Estimates for ideal, clean interfaces

With ML-predicted r2SCAN+rVV10, we obtain for Fm-3m Pd(100) on F-43m ScPdSb(100) (remark: this method failed a lab check: work of separation) a work of separation of 3.01 J/m².

Calculations on CoSn(202̄1)/AlB₂(101̄1) with ML-predicted r2SCAN+rVV10 yield a work of separation of 2.34 J/m².

With ML-predicted r2SCAN+rVV10, we obtain for BaMoO₃(110)/LaFeO₃(100) (remark: this method failed a lab check: work of separation) a work of separation of 3.01 J/m².

Calculations on PtTe₂(0001)/NdS(100) with ML-predicted r2SCAN+rVV10 yield a work of separation of 0.84 J/m².